Surrogate-model predictions

We ran ML-estimated HSE06 on Ag on Ga's site next to Ga on As's site in zinc-blende GaAs (F-43m) (remark: shallow levels aren't counted) and found that its trap level Et − Ev (+1/0) is 0.17 eV.
We ran surrogate HSE06 on a Fe–Si defect pair (Fe_i–Si_O) in quartz (silica) (P3_221, #154) (remark: shallow levels aren't counted) and found that its trap level Et − Ev (+4/+3) is 0.41 eV.
We ran surrogate HSE06 on a F–Ni defect pair (F_i–Ni_Sc) in bixbyite scandium oxide (remark: shallow levels aren't counted) and found that its trap level Et − Ev (−2/−3) is 5.12 eV.
We ran ML-estimated HSE06 on a Mg–Cu defect pair (MgSn–CuSn) in rutile tin dioxide (P4_2/mnm, #136) (remark: shallow levels aren't counted) and found that its trap level Et − Ev (+1/0) is 0.42 eV.
When a Br–B defect pair (BrSi–BSi) in 4H-silicon carbide is calculated with ML-estimated HSE06 (remark: shallow levels aren't counted), the trap level Et − Ev (+2/+1) is 1.24 eV.
When Zn on Zr's site next to interstitial Fe in HfZrO4 (Pc) (an ordered alloy) is calculated with surrogate HSE06 (remark: shallow levels aren't counted), the trap level Et − Ev (+1/0) is 2.41 eV.
We ran estimated HSE06 on N on O's site next to interstitial C in rutile GeO2 (P42/mnm) (remark: shallow levels aren't counted) and found that its trap level Et − Ev (+1/0) is 3.12 eV.
We ran ML-estimated HSE06 on Sn on Al's site next to interstitial vanadium (V, which isn't a vacancy) in wurtzite AlN (P63mc) (remark: shallow levels aren't counted) and found that its trap level Et − Ev (+1/0) is 3.82 eV.